Predictions of a model fitted to DFT (not simulated directly):

When amorphous AlSiTaON (20.8 at.% Al, 15.3 at.% Si, 3.1 at.% Ta, 42.5 at.% O and 18.2 at.% N) is calculated with ML-DFT-HSE06 (remark: a learned potential made the glass), the predicted Eg (with band tails) is 4.08 eV. We ran ML-DFT-r2SCAN on BaCa3ZnGa4Pt3 (Pmm2) and found that its bulk elastic modulus is 59 GPa. We ran ML-HSE06 + spin-orbit coupling on Al0.5625Ga0.4375N/In0.375Al0.625N on AlN(0001) (remark: this method failed a lab check) and found that its CBO (second layer − the first layer) is -1.19 eV. When Ba vacancy migration in barium osmium nitride (Ba3OsN3) (P63/m) (ion charge: 1, path: the easiest) is calculated with ML-r2SCAN+rVV10 on a learned potential's paths, the migration barrier is 1.15 eV. We ran ML-r2SCAN with HSE06 band edges on a missing Sr atom in magnesium strontium oxide (Mg2SrO3) (P-3m1) (under the most favorable growth conditions for the defect) (remark: further charges may be stable) and found that its E_form (EF at midgap) is -0.62 eV. When potassium chromium bromide (K2CrBr4) (P4/mmm) is calculated with ML-r2SCAN+U+rVV10, the hole effective mass mp* is 8.9 mₑ. When SnCl4·5H2O (C2/c) is calculated with ML-DFT-r2SCAN (remark: without LO-TO splitting), the highest-frequency Γ mode without LO–TO splitting is 3707 cm^-1. When the Sr-Fe-Pt compound SrFe5Pt2 (P63/m) is calculated with ML-DFT-r2SCAN, the shear modulus G is 37.9 GPa. When K2ZrGe2O7 (C2/c) is calculated with ML-DFT-r2SCAN, the predicted Eg is 4.71 eV. We ran ML-DFT-r2SCAN on the (100) face of lithium gold hafnium oxide (LiAu3Hf2O6) (C2/m) and found that its ionization potential (IP) is 5.32 eV. When tetragonal FePd(100) on cubic RuS2(100) is calculated with ML-r2SCAN+rVV10 with HSE06 band edges (remark: this method failed a lab check), the n-SBH is 0.16 eV. When yttrium cobalt aluminum germanide (Y2CoAl4Ge2) (I4/mmm) is calculated with ML-DFT-r2SCAN, the shear modulus G is 72 GPa.